Machine-learning estimates, not calculations

{"compound": "wurtzite GaN", "space_group": "P63mc", "system": "Re_Ga substitutional defect immediately neighbouring an interstitial Li atom", "method": "estimated HSE06", "binding energy in the neutral charge state [eV]": 1.02}
{"compound": "zinc-blende SiGe", "system": "Be replacing a Ge atom next to interstitial F, an ordered alloy", "method": "estimated HSE06", "neutral binding energy [eV]": 2.22}
{"compound": "2H-MoS2", "space_group": "P63/mmc", "system": "antimony substituting for molybdenum beside aluminum substituting for molybdenum", "method": "estimated HSE06", "binding energy associated with Al_Mo(-1) + Sb_Mo(-1) + h⁺ → Al_Mo–Sb_Mo(-1) [eV]": 0.02}
{"compound": "β-Ga2O3", "system": "complex of arsenic at a gallium site and a La_Ga substitution", "method": "estimated HSE06", "binding energy (positive if they attract) (As_Ga(0) + La_Ga(0) → As_Ga–La_Ga(0)) [eV]": 0.25}
{"compound": "diamond", "system": "single H interstitial with one W atom in place of a host C atom as its nearest neighbour", "method": "ML-predicted HSE06", "neutral complex dissociation energy [eV]": 2.63}
{"compound": "crystalline InGaZnO4, with Ga and Zn ordered in rows", "system": "nearest-neighbor pair of beryllium in place of one indium atom and an Al_Zn substitution", "method": "ML-estimated HSE06", "binding energy for E_F pinned at the conduction band's bottom [eV]": 0.41}
{"compound": "β-Si3N4", "system": "nearest-neighbour configuration of P on the Si sublattice and Na at a site normally held by Si", "method": "ML-estimated HSE06", "binding energy for E_F pinned at mid-gap [eV]": 2.2}
{"compound": "wurtzite AlN", "system": "nearest-neighbour pair of the B-on-Al substitution and K at an interstitial site", "method": "ML-predicted HSE06", "binding energy in the neutral charge state [eV]": 0.62}
{"compound": "zinc-blende GaAs", "system": "sodium replacing a gallium atom next to an As_i interstitial", "method": "ML-estimated HSE06", "neutral complex dissociation energy [eV]": 2.16}
{"compound": "c-Si", "system": "Te substituting for Si in the first coordination shell of the Cu_i defect", "method": "ML-HSE06", "fixed-charge binding energy (q = +1) [eV]": 0.59}
{"compound": "h-BN", "space_group": "P63/mmc", "system": "C at an interstitial site next to a single Na atom replacing B", "method": "ML-HSE06", "pair binding energy for a Fermi level at the conduction band's bottom [eV]": -1.2}
{"compound": "zinc-blende InP", "system": "nearest-neighbour configuration of the B-on-In substitution and a vacancy left by a missing In atom", "method": "ML-predicted HSE06", "binding energy in the neutral charge state [eV]": 0.16}
{"compound": "alpha-quartz GeO2", "space_group": "P3121", "system": "C in place of one O atom paired with a Co interstitial", "method": "ML-estimated HSE06", "binding energy at E_F = the conduction band's bottom [eV]": 2.03}
{"compound": "4H-silicon carbide", "system": "vanadium-for-C substitution paired with a Ga-for-C substitution", "method": "ML-estimated HSE06", "binding energy (positive if they attract) (Fermi level at the valence band's top) [eV]": 0.2}
{"compound": "monoclinic HfO2", "system": "1NN complex of substitutional C on the Hf site with one Li atom in place of a host Hf atom", "method": "ML-predicted HSE06", "binding energy of the complex formed via C_Hf(-2) + Li_Hf(-3) → C_Hf–Li_Hf(-5) [eV]": -0.35}
{"compound": "rutile SnO2", "system": "selenium replacing an oxygen atom paired with the oxygen vacancy", "method": "surrogate HSE06", "binding energy (positive if they attract) (Se_O(0) + v_O(+2) → Se_O–v_O(+2)) [eV]": 0.72}
{"compound": "Cu2O", "space_group": "Pn-3m", "system": "F substituting for O next to an interstitial H atom", "method": "ML-estimated HSE06", "binding energy (positive if they attract) (F_O(0) + H_i(0) → F_O–H_i(0)) [eV]": 0.99}
{"compound": "alpha-quartz SiO2", "space_group": "P3221", "system": "As on O's site next to Li on Si's site", "method": "estimated HSE06", "binding energy associated with As_O(0) + Li_Si(-2) → As_O–Li_Si(-2) [eV]": 3.54}
{"compound": "hexagonal La2O3", "system": "nearest-neighbour pair of Sc substituting for La and one Co atom in an interstitial position", "method": "ML-estimated HSE06", "binding energy (positive if they attract) (Sc_La(0) + Co_i(+1) → Sc_La–Co_i(+1)) [eV]": 0.44}
{"compound": "2H-WS2", "space_group": "P63/mmc", "system": "La_W substitutional defect immediately neighbouring a single O atom replacing S", "method": "ML-predicted HSE06", "binding energy, neutral complex from neutral partners [eV]": 1.02}
{"compound": "HfZrO4", "space_group": "Pc", "system": "single Al atom replacing Hf directly beside In on the Hf sublattice, an ordered alloy", "method": "estimated HSE06", "energy lowering upon pairing, Al_Hf(0) + In_Hf(0) → Al_Hf–In_Hf(0) [eV]": 1.3}
{"compound": "bixbyite In2O3", "space_group": "Ia-3", "system": "Se_O-Ti_In pair", "method": "ML-HSE06", "binding energy, neutral complex from neutral partners [eV]": 0.14}
{"compound": "diamond-cubic Ge", "space_group": "Fd-3m", "system": "Ag_Ge-B_Ge complex", "method": "ML-HSE06", "fixed-charge binding energy for Ag_Ge(0) + B_Ge(-1) + h⁺ → Ag_Ge–B_Ge(0) [eV]": 0.25}
{"compound": "zinc-blende ZnS", "system": "complex of Mg in place of one Zn atom and an extra, interstitial Li atom", "method": "estimated HSE06", "binding energy of the neutral pair [eV]": 0.08}
{"compound": "zinc-blende CdTe", "space_group": "F-43m", "system": "S at a Te site next to substitutional Si on the Te sublattice", "method": "surrogate HSE06", "association energy for S_Te(0) + Si_Te(+2) → S_Te–Si_Te(+2) [eV]": 0.25}
{"compound": "monoclinic ZrO2", "system": "yttrium at a zirconium site beside phosphorus in place of one zirconium atom", "method": "ML-HSE06", "binding energy (positive if they attract) (P_Zr(+1) + Y_Zr(0) → P_Zr–Y_Zr(+1)) [eV]": 0.76}
{"compound": "theta-Al2O3", "space_group": "C2/m", "system": "vacancy on the O sublattice adjacent to substitutional Na on the Al site", "method": "ML-predicted HSE06", "energy lowering upon pairing, Na_Al(-1) + v_O(+2) → Na_Al–v_O(+1) [eV]": 2.44}
{"compound": "zinc-blende ZnTe", "system": "one Mg atom in place of a host Zn atom with Ti occupying one Zn site as its nearest neighbour", "method": "ML-HSE06", "binding energy (positive if they attract) (Mg_Zn(0) + Ti_Zn(-1) → Mg_Zn–Ti_Zn(-1)) [eV]": 0.05}
{"compound": "HfSiO4", "space_group": "I41/amd", "system": "Zn on Si's site next to interstitial O", "method": "ML-predicted HSE06", "binding energy of the -2 complex [eV]": 0.46}
{"compound": "GaSb-I", "system": "Ga on Sb's site next to interstitial Na", "method": "ML-estimated HSE06", "charge-neutral pair binding energy [eV]": 1.11}